Calculated results with some random noise added

compound, symmetry, system, functional, remark, transition level above valence band (0/-1) [eV]
monoclinic HfO2, P21/c, S on O's site next to interstitial Li, approximate HSE06, some electrons of S_O–Li_i(0) may be the host's own; some electrons of S_O–Li_i(-1) may be the host's own; a level of S_O–Li_i may be missing, 5.11